Neural-network predictions (not first-principles results).

ML-PBEsol+U, on the structure from r2SCAN run on HfV(PO4)3 [Cmc21] finished: optical dielectric constant = 4.0
ML-r2SCAN run on tetragonal C4H12AuN [#129] finished: optical dielectric constant = 2.9
ML-r2SCAN run on monoclinic RbKSiSeS2 [#12] finished: optical dielectric constant = 3.4
ML-r2SCAN run on orthorhombic CsNbWO5F2 [#31] finished: electronic dielectric permittivity εel (r2SCAN meta-GGA) = 3.7
ML-HSE06 run on monoclinic Cs4Ti2Be3Cl18 [#12] finished: optical dielectric constant = 2.8
ML-HSE06 run on triclinic SrAg2GeTeS3 [#1] finished: optical dielectric constant = 6.5
ML-r2SCAN and r2SCAN+rVV10 run on Mg2GeTe2Se2 [P21/m] finished: optical dielectric constant = 7.9
ML-r2SCAN+U and HSE06 run on Ba2FeO4 [P21/c] finished: optical dielectric constant = 4.1
ML-r2SCAN run on CdLa2O4 [Pnma] finished: optical dielectric constant = 4.2
ML-r2SCAN run on NaCaP3O9 [P-1] finished: optical dielectric constant = 2.5
ML-r2SCAN run on orthorhombic LiZnPO4 [#33] finished: optical dielectric constant = 2.6
ML-r2SCANh run on monoclinic Hg3Ti2O7 [#13] finished: optical dielectric constant = 5.5
ML-r2SCAN+U and HSE06 run on hexagonal MgCrS2 [#194] finished: optical dielectric constant = 6.7
ML-r2SCAN and r2SCAN+rVV10 run on orthorhombic In4Cl3 [#58] finished: optical dielectric constant = 8
ML-PBE0 run on orthorhombic Hf2AlGaCu3O9 [#20] finished: optical dielectric constant = 4.6
ML-r2SCAN+U and HSE06 run on Ce(NO3)F [P-62c] finished: optical dielectric constant = 3.5
ML-PBE0 run on tetragonal Ba2TiO4 [#139] finished: optical dielectric constant = 4.4
ML-HSE06 run on monoclinic Mg2Zn3InP5 [#4] finished: optical dielectric constant = 10
ML-r2SCAN run on trigonal Mg4B2S6O25 [#147] finished: optical dielectric constant = 2.4
ML-HSE06 run on wakefieldite (YVO4) finished: optical dielectric constant = 3.8
ML-r2SCAN run on monoclinic K2CdZrSe4 [#8] finished: electronic dielectric permittivity εel (r2SCAN meta-GGA) = 6.1
ML-HSE06, on the structure from r2SCAN+U run on rhombohedral CsBrO3 [#160] finished: electronic contribution to the relative permittivity at the HSE06 level = 2.7
ML-PBEsol+U run on trigonal YIrSbO6 [#149] finished: optical dielectric constant = 6.1
ML-r2SCANh run on rhombohedral RbInO2 [#166] finished: optical dielectric constant = 3.5
ML-r2SCAN run on AgC6O2N2H5S [P21/c] finished: electronic dielectric permittivity εel (r2SCAN meta-GGA) = 3.4
ML-r2SCAN and r2SCAN+rVV10 run on rhombohedral Ag3VSe3S [#160] finished: optical dielectric constant = 6.0
ML-HSE06 run on Li2NiO2 [Cmc21] finished: optical dielectric constant = 3.7
ML-r2SCAN run on K2SO4 [Pnma] finished: electronic dielectric permittivity εel (r2SCAN meta-GGA) = 2.3
ML-r2SCAN run on Ba2La2MnTi3O12 [R-3m] finished: electronic dielectric permittivity εel (r2SCAN meta-GGA) = 5.9
ML-HSE06 run on Ca2ZnSe2S [Cmc21] finished: optical dielectric constant = 4.8
ML-HSE06, on the structure from r2SCAN run on monoclinic Y4Gd2O9 [#14] finished: electronic contribution to the relative permittivity at the HSE06 level = 3.8
ML-HSE06 run on AlIn4Ga3Te6S2 [Cmc21] finished: optical dielectric constant = 10